# Learned estimates of DFT results for possibly hypothetical materials

ML-DFT-r2SCAN run on amorphous Al42La31Si27 oxide (remark: a learned potential made the glass) finished: predicted E_gap (incl. tail states) = 4.34 eV
an ML model of the study of a defect (r²SCAN, against HSE06's band edges) run on InAl5Si2Te4 (P-1), phosphorus interstitial (P_{i}) (remark: further charges may be stable) finished: mid-gap defect formation energy in the most favourable chemical-potential limit = 2.38 eV
ML-HSE06+SOC run on AlxGa1−xP (x = 0.0625)/AlxGa1−xP (x = 0.9375) heterojunction grown on GaP(001) (remark: this method failed a lab check) finished: conduction band lineup (Al0.9375Ga0.0625P measured from Al0.0625Ga0.9375P) = -0.54 eV
ML-r²SCAN+rVV10 with HSE06 band edges run on Fe(100)/1L Bi2Te3 (remark: this method failed a lab check) finished: n-type Schottky barrier = -0.68 eV